Neural-network predictions for known or invented materials

Cu2ZnSiO4 (space group I-42m, No. 121) was studied in ML-r2SCAN+rVV10 and r2SCAN, where its effective longitudinal optical phonon frequency equals 54.1 meV.